Rough figures, taken from calculations and perturbed at random

approximate HSE06 predicts that an empty Si lattice site paired with a single B atom replacing C at nearest-neighbour distance in 3C-SiC (F-43m) (remark: B_C–v_Si(0) can rearrange into a lower defect; B_C–v_Si(-1) can rearrange into a lower defect) has a 0/-1 level relative to the VBM of 1.64 eV. approximate HSE06 gives a complex of an Al_Hf substitution and substitutional Ti on the Hf sublattice in ferroelectric orthorhombic HfO2 an energy of the -2/-3 transition above the valence band top of 6.24 eV.